# Surrogate-model predictions for possibly hypothetical materials

When Ca4Sc2Fe2Ge4Te13 (space group No. 79) is calculated with ML-r²SCAN+rVV10, the estimated slope of Eg versus the natural logarithm of volume is 1.69 eV.

When TiNi5Sb (space group No. 123) is calculated with ML-r²SCAN, the dip position in the reflection spectrum is 475 nm.

When Gd2PdRu3 (space group P63/mmc) is calculated with ML-r²SCAN, the elastic modulus is 118 GPa.

When YHf6AlC2N2 (space group No. 6) is calculated with ML-r²SCAN, the D(EF) is 0.353 per eV per atom.

We ran ML-r²SCAN on Sr2Pa2O7 (space group No. 4) (at 300 kelvin) and found that its four-phonon scattering as a percentage of all scattering of heat-carrying phonons is 11.2.

When Sc2TiCu2 (space group No. 127) is calculated with ML-r²SCAN, the minimum unscreened plasma energy over polarizations is 2.02 eV.

When cubic Li2Te(110) deposited on cubic NaCl(100) is calculated with ML-r²SCAN+rVV10 with HSE06 band edges, the conduction band offset (Li2Te relative to NaCl) is -0.39 eV.

When Si-site Pd in CaMgSi (space group No. 62) (at the allowed chemical potentials that minimize its formation energy) is calculated with ML-r²SCAN with HSE06 band edges (remark: further charges may be stable), the ΔEf(q = +1) with the Fermi energy at the VBM is 1.16 eV.

We ran ML-r²SCAN on LaCu3Ga2 (space group No. 65) and found that its 700–1350 nm absorption cross section per volume of a sphere in water in the small-particle limit is 5.78 μm²/μm³.

We ran ML-r²SCAN on Pd3Cu3Al2 (space group No. 189) and found that its perceptual lightness L* is 82.1.

When InGa5N4 (space group Cmc21) is calculated with ML-r²SCAN, the interband ε2 at 0.75 eV is 7.4.

We ran ML-r²SCAN on YTi3N4 (space group No. 12) and found that its elastic modulus is 414 GPa.